Surrogate-model predictions

Formula & Symmetry & Case & Theory & Remark & Result \\
\hline
hexagonal GeO2 & - & nearest-neighbour configuration of P substituting for Ge and the Se-on-O substitution & surrogate HSE06 & shallow levels aren't counted & +3/+2 level relative to the VBM 0.37 eV \\
InP & F-43m & interstitial platinum diffusion, zinc-blende, charge +2 & ML-estimated r2SCAN & - & migration barrier 1.12 eV \\
C & - & diffusing Ti interstitials in charge state +1, diamond-cubic & ML-r2SCAN & - & energy barrier for diffusion (excluding formation) 1.9 eV \\
4H-SiC & P63mc & Cu-on-Si substitution paired with a vacancy on the Si sublattice at nearest-neighbour distance & ML-HSE06 & - & binding energy at E_F = the valence band's top 0.84 eV \\